formula & symmetry & case & method & remark & result \\
\hline
amorphous barium aluminum indium oxide (Ba$_{0.52}$Al$_{0.33}$In$_{0.15}$O$_{1.24}$) & - & - & ML-r²SCAN+rVV10 & a learned potential made the glass & E$_{form}$ -2.94 eV per atom \\
MgMnTe$_{2}$ & Pna2$_{1}$, No. 33 & - & ML-r²SCAN+rVV10 & - & m$_{e}$* 2.25 mₑ \\
Re(0001) on Ta2C(01−12) (anti-CdI2 structure) & - & - & ML-r²SCAN+rVV10 & this method failed a lab check & separation work 4.31 J m-2 \\
Mg$_{3}$In$_{2}$ & P6$_{3}$/mmc, No. 194 & (0001) surface & an ML model of the study of adsorption in HSE06 (starting from r²SCAN's structures) & - & adsorption energy E$_{ads}$ of CO calculated with the HSE06 hybrid functional -0.33 eV \\
Hg$_{0.6875}$Mg$_{0.3125}$Se$_{0.625}$Te$_{0.375}$/Si heterostructure, strained to Si$_{0.59375}$Ge$_{0.40625}$ (001) & - & - & ML-HSE06 with spin–orbit coupling & this method failed a lab check & valence-band offset (first layer minus the second layer) 0.43 eV \\
amorphous Ta-Ni-H (34 at.% Ni and 19 at.% H, balance Ta, mass density 2.489 g cm⁻³) & - & - & ML-r²SCAN+rVV10 & a learned potential made the glass & E$_{form}$ 0.05 eV per atom \\
RbAgTeCl6 & Im-3 & - & ML-r²SCAN+rVV10 & - & m$_{e}$* 0.95 mₑ \\
Cd on a BeTe(110) substrate & - & - & ML-r2SCAN meta-GGA & - & energy per unit interface area 0.26 J m-2 \\